A fitted model's guesses for real and hypothetical materials.

compound; symmetry; system; functional; remark; result
Pm-3m HoHg(110)/R-3m KYS2(10-14) interface, fit 2; -; -; ML-r2SCAN+rVV10 with HSE06 band edges; "this method failed a lab check; 4f levels left out"; electron barrier 0.31 eV
Fe44Co20B15P21 metallic glass (at.%); -; -; ML-r²SCAN; "a learned potential made the glass; the modulus is about 15% above a fully relaxed glass's"; Young's modulus 169 GPa
Fm-3m Co2FeAl(111)/P3121 AlAsO4(01-12) junction, fit 3; -; -; ML-r2SCAN+rVV10; this method failed a lab check; work of separation 2.22 J/m²
NaAg2I3; P63mc, no. 186; -; ML-r2SCAN and r2SCAN+rVV10; -; static dielectric constant 5.77
YSc2N3; P-3m1, no. 164; point defect C_N; ML-r2SCAN with HSE06 band edges; further charges may be stable; transition level above valence band (0/-1) 0.44 eV
a-(PbO)0.835(SiO2)0.134(Al2O3)0.031; -; -; ML-r2SCAN+rVV10; a learned potential made the glass; density 7.45 g/cm³
a-SiO2/a-HfO2 interface with Nb–Ti oxide interlayer (cation ratio 50:50); -; -; ML-r²SCAN; "a learned potential made the glass; this method failed a lab check; the HfO2 is largely crystalline"; threshold shift -0.164 V
a-(SiO2)0.726(La2O3)0.191(Al2O3)0.083; -; -; ML-r²SCAN; a learned potential made the glass; formation energy -3.21 eV/atom